Predictions of a model fitted to DFT for real and hypothetical materials:

Formula	Symmetry	Theory	Average electron effective mass [m_e]
Y5Sc10Tl9H6Se30	Pm	ML-r²SCAN+rVV10	1.5
La1 S3 Tm1	P2_1/m	ML-r²SCAN+rVV10	0.5